At the ML-DFT (r2SCAN) level, Rh$_2$ZnCo (space group Fm-3m) shows an imaginary part of the interband dielectric function at 1.5 eV of 36.1.
At the ML-DFT (r2SCAN) level, NiHf2 (space group P-1) shows an imaginary part of the interband dielectric function at 1.5 eV of 29.6.
According to ML-DFT (r2SCAN), ordered Sn$_{0.75}$Ge$_{0.25}$ (space group I4/mcm) has an imaginary part of the interband dielectric function at 1.5 eV of 34.6.
According to ML-DFT (r2SCAN), Ti$_3$ON (space group R-3) has an imaginary part of the interband dielectric function at 1.5 eV of 24.3.
According to ML-DFT (r2SCAN), Ag$_2$PtIn (space group P4/mmm) has an imaginary part of the interband dielectric function at 1.5 eV of 9.7.
According to ML-DFT (r2SCAN), CaIr$_2$Bi$_4$ (space group Fddd) has an imaginary part of the interband dielectric function at 1.5 eV of 22.9.
According to ML-r2SCAN+rVV10, TiNbTe4 (space group P21/m) has an imaginary part of the interband dielectric function at 1.5 eV of 11.3.
According to ML-DFT (r2SCAN), Lu2Rh (space group Pnma) has an imaginary part of the interband dielectric function at 1.5 eV of 21.4.
According to ML-DFT (r2SCAN), Sc$_2$AuGa (space group Pmmn) has an imaginary part of the interband dielectric function at 1.5 eV of 22.3.
According to ML-DFT (r2SCAN), La$_6$Sc$_3$Zn$_4$Ag$_2$ (space group P-4) has an imaginary part of the interband dielectric function at 1.5 eV of 28.2.
According to ML-DFT (r2SCAN), Y$_5$In$_2$Sn (space group I4/mcm) has an imaginary part of the interband dielectric function at 1.5 eV of 21.8.
According to ML-DFT (r2SCAN), Ba3Hf6TeAs6N3 (space group P4/mbm) has an imaginary part of the interband dielectric function at 1.5 eV of 4.85.